compound & theory & remark & tensile modulus [GPa] \\
\hline
amorphous Ge75Zr25 oxide & ML-r²SCAN+rVV10 & a learned potential made the glass & 63 \\
Fe50W19Ta15B16 metallic glass & ML-r2SCAN & a learned potential made the glass; the modulus is about 15% above a fully relaxed glass's & 182 \\
amorphous Fe47Nb41Hf12 oxide & ML-r²SCAN+rVV10 & a learned potential made the glass & 88 \\
Zr88Co12 metallic glass (mass density 2.267 g cm⁻³) & ML-r²SCAN+rVV10 & a learned potential made the glass & 71 \\
amorphous 35.9SnO2·17.9In2O3·35.9GeO2·10.3Al2O3 & ML-r²SCAN+rVV10 & a learned potential made the glass & 109 \\
amorphous 70La2O3·30Al2O3 & ML-r²SCAN+rVV10 & a learned potential made the glass & 85 \\
amorphous Zr63Fe31As6 oxide & ML-r²SCAN+rVV10 & a learned potential made the glass & 122 \\
amorphous Nb59Bi41 oxide & ML-r²SCAN+rVV10 & a learned potential made the glass & 60 \\
amorphous 84Al2O3·16La2O3 & ML-r²SCAN+rVV10 & a learned potential made the glass & 128 \\
Cu32W29Si5B34 metallic glass & ML-r2SCAN & a learned potential made the glass; the modulus is about 15% above a fully relaxed glass's & 193 \\
amorphous B51H22N27 at 2.489 g/cm³ & ML-r²SCAN+rVV10 & a learned potential made the glass & 339 \\
Ni90W10 metallic glass & ML-r2SCAN & a learned potential made the glass; the modulus is about 15% above a fully relaxed glass's & 139 \\
amorphous C61B19H12N8 at 2.339 g/cm³ & ML-r²SCAN+rVV10 & a learned potential made the glass & 272 \\
a-Ni11Sb32S57 & ML-r²SCAN+rVV10 & a learned potential made the glass & 24.2 \\
amorphous 56.2B2O3·21.9SiO2·21.9GeO2 & ML-r²SCAN+rVV10 & a learned potential made the glass & 31.0 \\
amorphous Sb34Si25Te34Se7 & ML-r²SCAN+rVV10 & a learned potential made the glass & 25.5 \\
amorphous 55.7HfO2·35ZrO2·9.3Bi2O3 & ML-r²SCAN+rVV10 & a learned potential made the glass & 122 \\
amorphous 49.7HfO2·34.7ZrO2·15.6Al2O3 & ML-r²SCAN+rVV10 & a learned potential made the glass & 148 \\
amorphous Zr95Ba5 oxide & ML-r²SCAN+rVV10 & a learned potential made the glass & 130 \\
amorphous Ge28Se40S32 & ML-r²SCAN+rVV10 & a learned potential made the glass & 13.3 \\
amorphous Al56Ti30Zr14 & ML-r2SCAN & a learned potential made the glass; the modulus is about 15% above a fully relaxed glass's & 121 \\
amorphous 69SnO2·22HfO2·9WO3 & ML-r²SCAN+rVV10 & a learned potential made the glass & 122 \\
a-Ge23C38H39 (mass density 2.395 g cm⁻³) & ML-r²SCAN+rVV10 & a learned potential made the glass & 173 \\
a-Si0.95B0.05O0.539N0.958 & ML-r²SCAN+rVV10 & a learned potential made the glass & 190 \\